AcF12InNa2Rb4 (space group F-43m, No. 216)
functional: ML-r²SCAN
effective mass of a hole (m*h): 10.1 m₀

In0.0625Ga0.9375Sb/AlAs0.25Sb0.75 on In0.9625Ga0.0375P(001)
functional: ML-HSE06 + spin-orbit coupling
remark: this method failed a lab check
ΔEc (AlAs0.25Sb0.75 relative to In0.0625Ga0.9375Sb): -0.01 eV

ordered Mg0.5Zn0.5Zr6Bi (space group P1, No. 1)
functional: ML-r²SCAN
modulus of rigidity (G): 41.4 GPa

Hf2Pb2S10Tl4Zr (space group P2_1, No. 4)
functional: ML-HSE06
electronic dielectric constant: 8.2